Surrogate-model predictions

According to ML-estimated r2SCAN+rVV10, a TiRu(110) (Pm-3m)/SrSe(100) (Fm-3m) junction (remark: this method failed a lab check: work of separation) has an interfacial work of separation of 1.46 J m-2. According to ML-estimated r2SCAN+rVV10, a FeP2(010) (Pnnm)/GaP(110) (F-43m) junction has an interfacial work of separation of 1.14 J m-2. At the ML-estimated r2SCAN+rVV10 level, β-YF3-type YF3(001) with a Pb(111) overlayer (remark: this method failed a lab check: a work of adhesion's change between two substrates) shows an interfacial work of separation of 0.39 J m-2. According to ML-estimated r2SCAN+rVV10, cubic perovskite-type KTaO3(110) with a Mo(110) overlayer (remark: this method failed a lab check: a work of adhesion's change between two substrates) has an interfacial work of separation of 1.59 J m-2. According to ML-estimated r2SCAN+rVV10, a Ti5Se4(110) (I4/m)/TiB2(10-11) (P6/mmm) junction has an interfacial work of separation of 1.5 J m-2. According to ML-estimated r2SCAN+rVV10, a Pt3Ge(112) (I4/mcm)/HfGeTe4(010) (Cmc21) junction (remark: this method failed a lab check: work of separation) has an interfacial work of separation of 0.92 J m-2. At the ML-estimated r2SCAN+rVV10 level, Pm-3n V3Si(100) on R-3m KLaTe2(10-14) (remark: this method failed a lab check: work of separation) shows an interfacial work of separation of 1.63 J m-2. According to ML-estimated r2SCAN+rVV10, R-3m NaYS2(10-11) on P63/mmc InSe(0001) has an interfacial work of separation of 0.23 J m-2.